Rough figures, taken from calculations and perturbed at random.

Question: For Al-site C (C_Al) in alpha-aluminium oxide, what is the (0/1−) level relative to the valence band maximum in approximate HSE06? Answer: 5.4 eV.
Note that the approximate HSE06 Eb (positive means attraction) for neutral pair from neutral constituents for a F–vacancy defect pair (F_O–Va_Zn) in zincite (zinc(II) oxide) is about 3.5 eV.
We report the approximate r²SCAN (3+/1+) level relative to the valence band maximum for a vacant P site (Va_P) in cubic indium(III) phosphide (No. 216) as 0.00 eV.
In the approximate HSE06 (Ansatz, on a learned potential's structure, coarse mesh) description of the Σ9(221) Cu GB co-doped with C at interstitial positions 1 and 3 and with O and S replacing Cu at the loose and tight sites, respectively, the grain boundary segregation energy per defect is about -0.6 eV.
Note that the approximate HSE06 ΔE_seg (bulk Ge → interface) for the Ge/Si(110) heterojunction with Ga on an interfacial Ge or Si site (1.59×10¹⁴ per cm²) is about 0.0 eV.
Modelling the Ni host with F solute at T = 700 K with approximate r²SCAN, one finds that the grain boundary segregation free energy is -1.6 eV.
For a system consisting of Pb in place of Ge or Si at the interface of Si0.5Ge0.5 on Si(001) (1.69×10¹⁴ per cm²) (remark: the alloy is an ordered stand-in), the approximate HSE06 ΔE_seg (bulk Si → interface) is 0.01 eV.
When the junction between GaSb and In₀.₁₈₇₅Al₀.₈₁₂₅As₀.₄₃₇₅Sb₀.₅₆₂₅, (001) orientation, at the in-plane lattice constant of GaSb is treated with approximate HSE06 + spin-orbit coupling, the valence-band edge of GaSb above that of In₀.₁₈₇₅Al₀.₈₁₂₅As₀.₄₃₇₅Sb₀.₅₆₂₅ is 0.51 eV.
For the (3−/4−) level relative to the valence band maximum for a Ga–vacancy defect pair (Ga_Si–Va_Si) in 4H-carborundum (No. 186) (remark: Ga_Si–v_Si(-4) may not be converged; Ga_Si–v_Si can rearrange into a lower defect), the approximate r²SCAN value is 2.9 eV.
The approximate HSE06 functional places the Eb (positive means attraction) for neutral pair from neutral constituents for Al on Si's site next to Y on Hf's site in HfSiO4 (I41/amd) at about 0.14 eV.
Question: For tetragonal MgH₂(110)/monoclinic Ba₂ZnO₃(010), what is the valence-band edge of MgH₂ above that of Ba₂ZnO₃ in approximate r2SCAN+rVV10 with HSE06 band edges? Answer: about -3.1 eV.
